Estimates for ideal, clean interfaces

P63/mmc Ru(0001) on Cmcm BaZnOS(010) by surrogate r2SCAN+rVV10 (remark: this method failed a lab check: work of separation) → work of separation 1.61 J/m²
I-42d CuAlS2(110) on Fm-3m CaF2(110) by surrogate r2SCAN+rVV10 → work of separation 1.03 J/m²